Surrogate-model predictions

Q: What does ML-estimated r2SCAN+rVV10 give for VNi3(101)/Ti3Ge(110)?
A: The work of separation W_sep is 4.4 J/m².

Q: What does ML-estimated r2SCAN+rVV10 give for SrMg2N2(0001)/ZnSiO3(110)?
A: The work of separation W_sep is 1.4 J/m².